Machine-learning estimates for real and hypothetical materials (not calculations):

Compound & Symmetry & Case & Functional & Remark & Result \\
\hline
amorphous SiO₂/HfO₂ gate stack with 75% Sn–25% Ba oxide dipole layer & - & - & ML-r2SCAN & a learned potential made the glass; this method failed a lab check; the HfO2 is largely crystalline & Vth shift -0.442 V \\
amorphous Al57P34Si9 oxide & - & - & ML-r2SCAN+rVV10 & a learned potential made the glass & mass density 2.66 g/cm3 \\
Li₂Sn₂TeS₂ & R3̄m & - & ML-HSE06 with spin-orbit coupling & - & predicted VBM–CBM gap 0.92 eV \\
Na (110) coating on PbF₂ (111) (fluorite type) & - & - & ML-r2SCAN+rVV10 & this method failed a lab check & work of separation 0.60 J/m2 \\
TbZnAsO & P4/nmm & zirconium atom occupying a terbium lattice site (Zr_Tb) & ML-HSE06 & further charges may be stable; 4f levels left out & E(+/0) - E_VBM 1.34 eV \\
bilayer Cd2Tl2Se5 & - & - & ML-r2SCAN+rVV10 & this method failed a lab check & work of separation 0.345 J/m2 \\
P63mc CdS(11-20) on Pmc21 AlInN2(100) [wurtzite (11-20)] & - & - & ML-r2SCAN+rVV10 & this method failed a lab check & work of separation 1.21 J/m2 \\
amorphous W₀.₅₁Zr₀.₄₉OxNy (N/(N+O) = 0.2) & - & - & ML-r2SCAN & a learned potential made the glass & static relative permittivity 18.9 \\
Cr in contact with Si (001), with B segregation & - & - & ML-r2SCAN & - & specific interfacial energy 1.04 J/m2 \\
Tb₂Pt₇In₁₆ & P4/mmm & - & ML-r2SCAN & - & shear modulus of elasticity 37.0 GPa \\
Cu (111) coating on Sr-terminated SrHfO₃ (101) (orthorhombic perovskite type) & - & - & ML-r2SCAN+rVV10 with HSE06 band edges & - & n-type barrier height 2.64 eV \\
Bi2CdSe4 & R-3m & (0001) surface & ML-r2SCAN+D4 & - & IP 6.03 eV \\
Li16Ti2I2O17 & R3 & - & ML-HSE06 & - & electronic part of the relative permittivity (εel) 3.31 \\
Ba₃Hf₈RhSe₇ & P4₃32 & one barium and one selenium atom with their lattice sites swapped, charge: 0 & ML-r2SCAN & - & total energy change on exchanging the positions of two nearby atoms 4.74 eV \\
Sr₃YGe₃ & C2/m & - & ML-r2SCAN & - & Drude plasma energy ħΩ_p 1.29 eV \\
InAs0.375P0.625/AlAs0.375Sb0.625 on InP(001) & - & - & ML-HSE06 + SOC & this method failed a lab check & conduction-band offset (AlAs₀.₃₇₅Sb₀.₆₂₅ minus InAs₀.₃₇₅P₀.₆₂₅) 0.79 eV \\
In11Sn4 & P42/mnm & - & ML-r2SCAN & - & bulk modulus K 41.1 GPa \\
a-Si₀.₈P₀.₂O₂.₁ on top of GaN & - & - & ML-r2SCAN with hybrid band edges & a learned potential made the glass; this method failed a lab check & conduction band discontinuity (Si₀.₈P₀.₂O₂.₁ relative to GaN) 4.12 eV \\
Hf₄Ge₃N & Pm3̄m & neutral hafnium vacancy (V_Hf), hafnium chemical potential at its upper limit & ML-r2SCAN & - & E_form 1.06 eV \\
Er₃CuSnS₇ & P6₃ & tin vacancy (V_Sn) diffusion, ion charge: 1, path: the easiest & ML-HSE06 on a learned potential's paths & - & migration barrier 1.20 eV \\
AlₓGa₁₋ₓP (x = 0.5625)–ZnS₁₋ₓTeₓ (x = 0.3125) heterointerface, strained to GaAs (001) & - & - & ML-HSE06 + SOC & this method failed a lab check & valence-band offset (Al₀.₅₆₂₅Ga₀.₄₃₇₅P minus ZnS₀.₆₈₇₅Te₀.₃₁₂₅) -0.05 eV \\
CuAlS₂ (101) covered by NaMgAs (101), coincidence cell 2 & - & - & ML-r2SCAN+rVV10 with HSE06 band edges & - & valence-band offset (NaMgAs minus CuAlS₂) 1.16 eV \\
Na2Ag2B2O5 & P-1 & (10-2) surface, from the bulk band edges & ML-r2SCAN & - & IP 4.67 eV \\
Ti₃Mg & P4/mmm & - & ML-r2SCAN & - & predicted VBM–CBM gap 0.00 eV \\
a-SiO₂/a-HfO₂ interface with Gd–Ce oxide interlayer (cation ratio 50:50, total cation dose 3.6×10¹⁴ cm⁻²) & - & - & ML-r2SCAN & a learned potential made the glass; this method failed a lab check; the HfO2 is largely crystalline & Vth shift -0.473 V \\
CdZn₂O₃ & Imm2 & - & ML-r2SCAN+rVV10 & - & bulk modulus K 139 GPa \\
Sc4Si3 & I-43d & (100) surface & an ML model of the study of adsorption in HSE06 (starting from r2SCAN's structures) & - & Ead of H using HSE06 -0.91 eV \\
LiHF₂ & Amm2 & - & ML-r2SCAN & - & formation energy from the elements -2.44 eV per atom \\
Cmcm NiB(111) on Fd-3m La2Zr2O7(110) & - & - & ML-r2SCAN+rVV10 & this method failed a lab check & work of separation 1.02 J/m2 \\
KNaBr₃ & I4̄ & - & ML-HSE06 & - & electronic part of the relative permittivity (εel) 3.12 \\
Y₈As₃S₄ & C2/m & - & ML-HSE06 & - & predicted VBM–CBM gap 0.00 eV \\
ZrRh₃ in contact with BP (110) & - & - & ML-r2SCAN with HSE06 band edges & this method failed a lab check & n-type barrier height 1.35 eV \\